HfTiO4 (I41/a), interstitial H / ML-HSE06 (remark: further charges may be stable) / acceptor level (-1/0) above Ev 4.48 eV